Learned estimates of DFT results.

ML-r²SCAN with HSE06 band edges run on AlGaAs2 (110) contacted by AgZn (remark: this method failed a lab check) finished: Ec − EF at the interface = 1.10 eV